A fitted model's guesses for possibly hypothetical materials

Al2GaLa (Amm2, #38), (111) surface plane
functional: ML-r²SCAN
surface energy: 1.0 J/m2

Zn4Au2Cu (R-3m, #166), (0001) surface plane
functional: ML-r²SCAN
surface energy: 0.8 J/m2

ZrTiPb2O6 (Cm, #8), (201) surface plane
functional: ML-r²SCAN
surface energy: 1.0 J/m2

WLi2O4 (P1, #1), (1-10) surface plane
functional: ML-r²SCAN
surface energy: 0.4 J/m2

SrZr6InPd9 (Cmm2), (011) surface
functional: ML-r²SCAN
surface energy: 1.4 J/m2

GaAg3Ge5 (Pmn21, #31), (310) surface plane
functional: ML-r²SCAN
surface energy: 0.7 J/m2

SrMgCuZn2 (Imm2), (114) surface
functional: ML-r²SCAN
surface energy: 0.8 J/m2

Cu3K2Cs4Ge3Te12 (P1, #1), (021) surface plane
functional: ML-r2SCAN+rVV10
surface energy: 0.3 J/m2

CoSc14Sb6As2 (P3m1, #156), (10-11) surface plane
functional: ML-r²SCAN
surface energy: 1.1 J/m2

Li2SHF (C2/m, #12), (31-2) surface plane
functional: ML-r2SCAN+rVV10
surface energy: 0.3 J/m2

Lu2MnAl3 (P63/mmc), (21-30) surface
functional: ML-r²SCAN
surface energy: 1.6 J/m2

CuPtLaSi2 (I-4m2, #119), (111) surface plane
functional: ML-r²SCAN
surface energy: 1.4 J/m2

CuAuZnSe3 (Cm, #8), (112) surface plane
functional: ML-r2SCAN+rVV10
surface energy: 0.5 J/m2

GaRh9 (Im-3m, #229), (110) surface plane
functional: ML-r²SCAN
surface energy: 2.3 J/m2

BeCo2 (I4/mmm, #139), (103) surface plane
functional: ML-r²SCAN
surface energy: 2.5 J/m2

CsMgZnPb (Pnma), (001) surface
functional: ML-r²SCAN
surface energy: 0.2 J/m2

Li8Ga7ScSe8S8 (P1), (-111) surface
functional: ML-r²SCAN
surface energy: 0.5 J/m2

PbNi6Ca12 (Im-3, #204), (100) surface plane
functional: ML-r²SCAN
surface energy: 0.7 J/m2

Mo2LiC6 (P6/mmm, #191), (20-21) surface plane
functional: ML-r²SCAN
surface energy: 1.8 J/m2

SnCdKCsTe4 (Fdd2, #43), (001) surface plane
functional: ML-r2SCAN+rVV10
surface energy: 0.2 J/m2

Ca4Bi2O9 (P-3c1, #165), (10-13) surface plane
functional: ML-r2SCAN+rVV10
surface energy: 1.2 J/m2

argyrodite Cu8SiS6, (110) surface plane
functional: ML-r²SCAN
surface energy: 0.3 J/m2

Sr2SiO4 (Pnma), (010) surface
functional: ML-r²SCAN
surface energy: 1.0 J/m2

Pt5RhP (Immm), (010) surface
functional: ML-r²SCAN
surface energy: 1.6 J/m2

WSr3Te5 (Pmmm, #47), (102) surface plane
functional: ML-r²SCAN
surface energy: 0.3 J/m2

Hg8Cd7HfO16 (C2/m), (001) surface
functional: ML-r²SCAN
surface energy: 0.4 J/m2

Na2CuAs (Cmcm), (100) surface
functional: ML-r2SCAN+rVV10
surface energy: 0.5 J/m2

Cs2PbCeSe4 (P2/m), (012) surface
functional: ML-r2SCAN+rVV10
surface energy: 0.4 J/m2

Y5Pb3Ge (P63/mcm), (10-10) surface
functional: ML-GGA-PBEsol
surface energy: 1.1 J/m2

Pt3PdIr (P-1, #2), (11-2) surface plane
functional: ML-r²SCAN
surface energy: 1.8 J/m2

Ba3O5Pt (I4/mcm, #140), (100) surface plane
functional: ML-r²SCAN
surface energy: 0.7 J/m2

Ga2Ca (Cm, #8), (010) surface plane
functional: ML-r²SCAN
surface energy: 1.0 J/m2